About these data: all values are estimated by a machine-learned model of the named method and are neither calculated nor measured. Some random noise has been added.

Density functional theory with surrogate r2SCAN puts the relaxed separation work for W(110)/N-ended tungsten carbide-type TaN(10-12) with 7.0 H atoms per square nanometre between film and substrate (remark: not checked against measurements) at 2.34 J/m².
The surrogate r2SCAN number for the segregation energy (minimum dopant energy over interface sites minus its energy within the semiconductor) of the In-on-Si substitution placed at the Ta2Co-on-Si(001) interface (remark: an idealized interface) is about -1.44 eV.
Within surrogate HSE06, the interstitial trapping energy (energy before capture minus energy after, neutral charge states throughout) for the Na interstitial attached to the dopant-decorated vacancy Bi2V in Si comes to 1.8 eV.
In the surrogate HSE06 description of Ga2O3 (C2/m) containing H at a site normally held by O and the Ti interstitial as nearest neighbours, the defect binding energy (pair and separate parts all uncharged, positive means bound) is about 0.1 eV.
For In(101) in contact with C40-type TaSi2(11-21) across an interface containing H at a dose of 8.7e14 cm^-2 (remark: this method has passed no lab check, and failed one on pairs that react), the surrogate r2SCAN+rVV10 interfacial work of separation is 1.3 J/m².
Based on surrogate HSE06, the defect-pair binding energy (all species neutral, positive for attraction) for Sn on the Si sublattice with Ni on a host lattice site as its nearest neighbour in silicon is estimated at -0.29 eV.
Going by surrogate HSE06, the pair dissociation energy (energy needed to split the neutral pair into isolated neutral defects) for one C atom in place of a host Te atom adjacent to the Ag interstitial in zinc-blende CdTe should be about 1.6 eV.
At the surrogate r2SCAN level, the segregation energy for Zn on a host lattice site at the amorphous TiO2/Si(001) interface (remark: an idealized interface; a learned potential made the glass) is -0.5 eV.
If surrogate HSE06 is used for the nearest-neighbour pair of F substituting for Si and the Ba_Si substitutional defect in silicon, the resulting pair dissociation energy (energy needed to split the neutral pair into isolated neutral defects) is 3.7 eV.
Question: For the nearest-neighbour configuration of a single Se atom replacing C and the O_C substitutional defect in 4H-SiC, what is the binding energy (cost of moving the two defects far apart, all species neutral) in surrogate HSE06? Answer: 1.3 eV.
The interface segregation energy (lowest-energy interface site minus semiconductor bulk site) that surrogate r2SCAN assigns to Ge substituting for Si at the buried interface of CoSi2-covered Si(111) (remark: an idealized interface) is -0.3 eV.
This section concerns one Sc atom in an interstitial position adjacent to a single Ni interstitial in fluorite CeO2, whose binding energy (energy released when two neutral defects form a neutral pair) in surrogate HSE06 is about 0.72 eV.
Within the surrogate HSE06 approximation, the neutral-pair binding energy for the nearest-neighbour configuration of substitutional Nb and one Ba atom in place of a host Si atom in Si takes the value 3.2 eV.
In the surrogate HSE06 description of an extra vanadium atom between lattice sites immediately neighbouring C occupying one O site in rutile SnO2, the binding energy (drop in energy from two distant neutral defects to one neutral pair) is 4.5 eV.
In surrogate HSE06, the complex binding energy (sum of the two neutral formation energies minus that of the neutral pair) associated with one Sc atom in an interstitial position adjacent to a vacancy on the B sublattice in zinc-blende BAs is 3.8 eV.
Turning to a single S2V defect in Ge after capturing an interstitial Na atom (remark: all defects neutral), the surrogate HSE06 incremental interstitial binding energy amounts to 2.48 eV.
